Rough figures, taken from calculations and perturbed at random.

At the approximate r²SCAN level, the three-dimensional diffusion barrier (upper limit) for V_Ga-mediated Sn_Ga diffusion in wurtzite gallium nitride (P6_3mc, no. 186, -2 charge state) is 2.6 eV.
In this work, the three-dimensional diffusion barrier (upper limit) for N migration by the vacancy mechanism in SiO2 (P3221, α-quartz, on O's site, paired with a vacancy of O, charge -1) (remark: At the highest saddle the closed shell isn't the lowest electronic state) at the approximate r²SCAN level is 4.50 eV.
This section concerns interstitial phosphorus (P_i) diffusion in bulk 2H-tungsten disulfide (P6_3/mmc, no. 194, -1 charge state), whose three-dimensional diffusion barrier (upper limit) in approximate r²SCAN is 4.87 eV.
We consider interstitial nickel (Ni_i) diffusion in ordered zincblende InGaAs2 (P-4m2, no. 115, +1 charge state, unpaired electrons: 1) (remark: The search reached its limit of time before it had tried every likely hop, so a lower path is likelier than usual), for which the approximate r²SCAN three-dimensional diffusion barrier (upper limit) is about 0.64 eV.
When interstitial carbon (C_i) diffusion in wurtzite zinc oxide (P6_3mc, no. 186, +4 charge state) is treated with approximate r²SCAN, the three-dimensional diffusion barrier (upper limit) is about 1.04 eV.
Next is interstitial lanthanum (La_i) diffusion in rhombohedral lithium tantalate (R3c, no. 161, +3 charge state), where approximate r²SCAN puts the three-dimensional diffusion barrier (upper limit) at 4.50 eV.
The three-dimensional diffusion barrier (upper limit) that approximate r²SCAN assigns to interstitial lithium (Li_i) diffusion in wurtzite zinc oxide (P6_3mc, no. 186, +1 charge state) is about 1.59 eV.
[approximate r²SCAN] The three-dimensional diffusion barrier (upper limit) for Be migration by the interstitial mechanism in GeO2 (P42/mnm, rutile, charge +2) is about 2.5 eV.
In the approximate r²SCAN description of interstitial lithium (Li_i) diffusion in ordered zincblende InGaAs2 (P-4m2, no. 115, +1 charge state), the three-dimensional diffusion barrier (upper limit) is about 0.54 eV.
Applied to Li migration by the interstitial mechanism in Al2O3 (C2/m, θ-phase, charge +1), approximate r²SCAN gives the three-dimensional diffusion barrier (upper limit) as about 1.9 eV.
For Ru migration by the interstitial mechanism in HfO2 (P21/c, monoclinic, charge +1, unpaired electrons: 1), the three-dimensional diffusion barrier (upper limit) at the approximate r²SCAN level of theory is 3.6 eV.
For Fe migration by the interstitial mechanism in ZrSiO4 (I41/amd, zircon-type, charge +3, unpaired electrons: 5), approximate r²SCAN gives the three-dimensional diffusion barrier (upper limit) as about 1.5 eV.
We report the approximate r²SCAN three-dimensional diffusion barrier (upper limit) for interstitial helium (He_i) diffusion in WC-type tantalum nitride (P-6m2, no. 187) as about 2.15 eV.
Turning to Ge migration by the interstitial mechanism in AlN (P63mc, wurtzite, charge 0), the approximate r²SCAN three-dimensional diffusion barrier (upper limit) amounts to 1.25 eV.
Q: What is the approximate r²SCAN three-dimensional diffusion barrier (upper limit) for N migration by the interstitial mechanism in WS2 (P63/mmc, bulk 2H, charge 0, unpaired electrons: 1)? A: 2.8 eV.
Q: What is the approximate r²SCAN three-dimensional diffusion barrier (upper limit) for interstitial titanium (Ti_i) diffusion in α-quartz germanium dioxide (P3_121, no. 152, +4 charge state)? A: about 0.93 eV.
Next is Be migration by the interstitial mechanism in InGaZnO4 (P2/m, ordered crystalline, charge +2), where approximate r²SCAN puts the diffusion barrier in the (0 0 1) plane (upper limit) at 1.65 eV.
